Machine-learning estimates for known or invented materials

| Crystal | Space group | Method | Result |
|---|---|---|---|
| hexagonal Sm-Co-Ga compound SmCoGa | P6/m, No. 175 | ML-r2SCAN | average sound velocity 2.39 km s⁻¹ |
| orthorhombic rhodium boride Rh2B | Pnma, No. 62 | ML-r2SCAN | electrical resistivity times electron MFP 12.2 ×10⁻¹⁶ Ω m² |
| monoclinic vanadium nickel telluride V2NiTe6 | C2/m, No. 12 | ML-r²SCAN+rVV10 | average interband ε₂ between 800 and 2500 nm 18.3 |
| tetragonal cadmium lanthanum chromium oxide CdLaCrO4 | I4mm, No. 107 | ML-r²SCAN+U and HSE06 | double refraction 0.033 |